# Approximate values from a learned model for real and hypothetical materials (not calculations)

- H13 N3 O8 S2 (C2, #5): ML-r2SCAN+rVV10 electron density of states mass 0.55 m_e
- MnSr3O5 (Cmcm): ML-r2SCAN+U vibrational free energy (600 K) -81 meV/atom